Values estimated by a neural network for known or invented materials

1. amorphous Mo72Si28 oxide: ML-r2SCAN with HSE06's shift (remark: a learned potential made the glass; this method failed a lab check) estimated Tauc gap 4.04 eV
2. amorphous Hf49Al29Co13Y9 oxide: ML-r2SCAN with HSE06's shift (remark: a learned potential made the glass; this method failed a lab check) estimated Tauc gap 4.63 eV
3. glassy Al38Si49Sb13: ML-r2SCAN with HSE06's shift (remark: a learned potential made the glass; this method failed a lab check) estimated Tauc gap 1.39 eV
4. glassy Ge30Se29S41: ML-r2SCAN with HSE06's shift (remark: a learned potential made the glass; this method failed a lab check) estimated Tauc gap 1.94 eV